Neural-network predictions for real and hypothetical materials:

crystal  symmetry  method  remark  result
tetragonal ThRu2Ge2  I4/mmm, tetragonal  ML-DFT (r2SCAN)  -  shear modulus 78 GPa
trigonal Sc9Ga2Cu6Pt  P-3m1, trigonal  ML-DFT (r2SCAN)  -  shear modulus 45.2 GPa
tetragonal AgHg2ScSe4  I-42m, tetragonal  ML-r2SCAN+rVV10, without spin-orbit coupling, over all directions  -  average electron effective mass 0.124 m_e
amorphous silicon boron oxynitride (Si0.8B0.2O0.706N0.796)  -  ML-DFT (r2SCAN)  a learned potential made the glass  static k value 5.82
tetragonal KV3(BO3)4  P-42m, tetragonal  ML-r2SCAN+U  -  shear modulus 51 GPa
(10-11)-oriented rhombohedral LaSbO4 surface  R-3m, rhombohedral  ML-r2SCAN+rVV10  -  surface energy per unit area 1.13 J/m²
In0.6875Ga0.3125As0.75P0.25/In0.5Ga0.5As0.8125P0.0625Sb0.125 on InP(001)  -  ML-HSE06 with spin–orbit coupling  this method failed a lab check  CBM of In0.5Ga0.5As0.8125P0.0625Sb0.125 relative to In0.6875Ga0.3125As0.75P0.25 0.03 eV
orthorhombic Y6O5F8  C222, orthorhombic  ML-DFT (r2SCAN)  -  effective mass of holes 2.59 m_e